Learned estimates of DFT results for real and hypothetical materials (not simulated directly):

Be3MoN4 (C2/m) | ML-r2SCAN meta-GGA | hole DOS effective mass 1.87 m₀
HgOs4Au3O14 (P3m1) | ML-r2SCAN meta-GGA | N(EF) 0.258 per eV per atom
NbNiSi (Pnma) | ML-r2SCAN meta-GGA | real part of the relative permittivity at 633 nm 6.8
Rb2Mg(BrO2)2Cl2 (Cmce) | ML-r2SCAN shifted to the HSE06 gap | n∞ 1.69
SnBi3 (Pmmn) | ML-r2SCAN+rVV10 | absorptive part of the interband relative permittivity at 1.5 eV 41.8
Hf4Ni15Sn (P4/mmm) | ML-r2SCAN meta-GGA | smallest principal plasma frequency 1.25 eV
Ti5Al6Ga2Re3Ni (Fm-3m) | ML-r2SCAN meta-GGA | perceptual lightness L* 78.1
70.1GeO2–29.9Ga2O3 glass (mol%) | ML-r2SCAN+rVV10 (remark: a learned potential made the glass) | ⟨CN_cation⟩ 4.42
Ta2Zn (Pm-3m) | ML-r2SCAN meta-GGA | λ × ρ0 9.9 ×10⁻¹⁶ Ω m²
W2Si (Fmmm) | ML-r2SCAN meta-GGA | R(633 nm) 53.9 %
Ga2Pd3AlSi4 (P-4m2) | ML-r2SCAN meta-GGA | elastic constant C11 160 GPa
Sn(SeO4)2 (C2/c) | ML-r2SCAN+rVV10 shifted to the HSE06 gap | direct-transition absorption onset at α = 10 × 10⁴ cm⁻¹ 5.53 eV
TaCdCo2O7 (Aem2) | ML-r2SCAN+U | separation of the two highest valence bands in the VBM spin channel 0.033 eV
AcMnFeB6 (Imm2) | ML-r2SCAN meta-GGA | magnetization 0.001 T
C3H6BiN9O (Cm), absolute temperature 300 K | ML-r2SCAN+rVV10 | isochoric heat capacity per unit volume 1.88 MJ/(m³ K)
KCoHF2 (Pmma) | ML-r2SCAN+rVV10 | E 71 GPa